1. Tl(0001)–InTaO₄(−111) interface: ML-r2SCAN+rVV10 (remark: this method failed a lab check) interfacial cleavage energy 0.63 J m⁻²